Machine-learning estimates, not calculations

anti-anatase-type Mo<sub>2</sub>N(101) covered by W(110) was studied in ML-estimated r²SCAN+rVV10 (remark: this method has passed no lab check, and failed one on pairs that react), where its work of separation W<sub>sep</sub> equals 4.75 J/m2. Within ML-estimated r²SCAN+rVV10, Pt<sub>3</sub>Si(11-1) on In(110) is found to have a work of separation W<sub>sep</sub> of 2.43 J/m2. Within ML-estimated r²SCAN+rVV10, CrBr<sub>3</sub>(0001) on TiO<sub>2</sub>(101) (P4<sub>2</sub>/mnm) is found to have a work of separation W<sub>sep</sub> of 0.25 J/m2. Within ML-estimated r²SCAN+rVV10, Cu<sub>3</sub>Sn(001) on LiF(100) (remark: this method failed a lab check: work of separation) is found to have a work of separation W<sub>sep</sub> of 0.32 J/m2. Na<sub>2</sub>S(111) on Ga<sub>2</sub>Se<sub>3</sub>(010) was studied in ML-estimated r²SCAN+rVV10, where its work of separation W<sub>sep</sub> equals 0.53 J/m2. antifluorite-type Na<sub>2</sub>O(110) covered by Bi(0001) was studied in ML-estimated r²SCAN+rVV10 (remark: this method failed a lab check: a work of adhesion's change between two substrates), where its work of separation W<sub>sep</sub> equals 0.5 J/m2. TiAl(001) on Zr<sub>5</sub>Te<sub>6</sub>(10-11) was studied in ML-estimated r²SCAN+rVV10, where its work of separation W<sub>sep</sub> equals 2.23 J/m2. X1 oxyorthosilicate-type La<sub>2</sub>SiO<sub>5</sub>(−101) covered by NiAl(110) was studied in ML-estimated r²SCAN+rVV10 (remark: this method failed a lab check: a work of adhesion's change between two substrates), where its work of separation W<sub>sep</sub> equals 1.25 J/m2. Within ML-estimated r²SCAN+rVV10, Pd<sub>7</sub>Se<sub>4</sub>(010) on Sr<sub>4</sub>P<sub>2</sub>O(110) (remark: this method failed a lab check: work of separation) is found to have a work of separation W<sub>sep</sub> of 1.63 J/m2. Within ML-estimated r²SCAN+rVV10, P63/mmc Ru(10-11) on P21/m ZrSe3(001) (remark: this method failed a lab check: work of separation) is found to have a work of separation W<sub>sep</sub> of 2.11 J/m2. Within ML-estimated r²SCAN+rVV10, YMg(110) on Sc<sub>5</sub>Si<sub>3</sub>(0001) is found to have a work of separation W<sub>sep</sub> of 2.19 J/m2. P42/n Hf3Ge(110) on Im-3m Cs(110) was studied in ML-estimated r²SCAN+rVV10, where its work of separation W<sub>sep</sub> equals 0.78 J/m2. Within ML-estimated r²SCAN+rVV10, TaAs(001) on Gd<sub>3</sub>NbO<sub>7</sub>(010) (remark: this method failed a lab check: work of separation) is found to have a work of separation W<sub>sep</sub> of 1.43 J/m2. P-3m1 Co2AlSi2(0001) on Pnma Ca3SiO(110) was studied in ML-estimated r²SCAN+rVV10 (remark: this method failed a lab check: work of separation), where its work of separation W<sub>sep</sub> equals 1.95 J/m2. Within ML-estimated r²SCAN+rVV10, Cu3Au(111) on MoC(10−10) (tungsten carbide structure) (remark: this method has passed no lab check, and failed one on pairs that react) is found to have a work of separation W<sub>sep</sub> of 3.3 J/m2. F-43m ScNiSb(110) on P4/nmm BaZrN2(001) was studied in ML-estimated r²SCAN+rVV10, where its work of separation W<sub>sep</sub> equals 1.2 J/m2. V<sub>6</sub>C<sub>5</sub>(0001) on rhombohedral Ga<sub>2</sub>O<sub>3</sub>(0001) was studied in ML-estimated r²SCAN+rVV10 (remark: this method failed a lab check: work of separation), where its work of separation W<sub>sep</sub> equals 1.73 J/m2. Ca<sub>3</sub>SnO(110) on CdF<sub>2</sub>(110) was studied in ML-estimated r²SCAN+rVV10, where its work of separation W<sub>sep</sub> equals 2.28 J/m2. I4/mcm Zr2Ni(110) on Pnma Ca2Sn(100) was studied in ML-estimated r²SCAN+rVV10 (remark: this method failed a lab check: work of separation), where its work of separation W<sub>sep</sub> equals 1.92 J/m2. Within ML-estimated r²SCAN+rVV10, Pm-3m CoGa(110) on Fm-3m HoTe(100) is found to have a work of separation W<sub>sep</sub> of 1.67 J/m2. Within ML-estimated r²SCAN+rVV10, Pd<sub>2</sub>Si(0001) on Nb<sub>3</sub>B<sub>4</sub>(001) is found to have a work of separation W<sub>sep</sub> of 3.97 J/m2. Within ML-estimated r²SCAN+rVV10, P63/mmc Sc2O2S(0001) on P-3m1 Nd2O2S(0001) is found to have a work of separation W<sub>sep</sub> of 0.85 J/m2. InGaSb<sub>2</sub>(100) [zincblende (110)] on InSe(0001) (P6<sub>3</sub>/mmc) was studied in ML-estimated r²SCAN+rVV10, where its work of separation W<sub>sep</sub> equals 0.18 J/m2. Within ML-estimated r²SCAN+rVV10, Fd-3m HfW2(111) on P21/m HfSe3(001) (remark: this method failed a lab check: work of separation) is found to have a work of separation W<sub>sep</sub> of 3.34 J/m2. HfH<sub>2</sub>(101) on Hf<sub>3</sub>Al<sub>3</sub>C<sub>5</sub>(0001) was studied in ML-estimated r²SCAN+rVV10, where its work of separation W<sub>sep</sub> equals 3.15 J/m2. Within ML-estimated r²SCAN+rVV10, P42/mnm IrO2(110) on R-3m Bi2Te3(0001) (remark: this method failed a lab check: work of separation) is found to have a work of separation W<sub>sep</sub> of 0.83 J/m2. TiAl<sub>3</sub>(001) on In<sub>2</sub>Ge<sub>2</sub>O<sub>7</sub>(110) was studied in ML-estimated r²SCAN+rVV10 (remark: this method failed a lab check: work of separation), where its work of separation W<sub>sep</sub> equals 2.63 J/m2. Pnma CoB(001) on Fm-3m ThO2(111) was studied in ML-estimated r²SCAN+rVV10 (remark: this method failed a lab check: work of separation), where its work of separation W<sub>sep</sub> equals 1.26 J/m2. Within ML-estimated r²SCAN+rVV10, Mo<sub>2</sub>N(001) on CdZnTe<sub>2</sub>(112) [zincblende (110)] (remark: this method failed a lab check: work of separation) is found to have a work of separation W<sub>sep</sub> of 1.48 J/m2. Within ML-estimated r²SCAN+rVV10, As<sub>2</sub>Te<sub>3</sub>(001) on Ge<sub>2</sub>As<sub>2</sub>Te<sub>5</sub>(0001) is found to have a work of separation W<sub>sep</sub> of 0.3 J/m2. Within ML-estimated r²SCAN+rVV10, MgPd(110) on orthorhombic BaTiO<sub>3</sub>(100) (remark: this method failed a lab check: work of separation) is found to have a work of separation W<sub>sep</sub> of 1.34 J/m2. Pnma CoB(210) on Fd-3m Si(110) was studied in ML-estimated r²SCAN+rVV10 (remark: this method failed a lab check: work of separation), where its work of separation W<sub>sep</sub> equals 3.28 J/m2.